{"compound": "Na3BTe3", "space_group": "P4/mmm", "method": "ML-r2SCAN", "static dielectric constant": 10.5}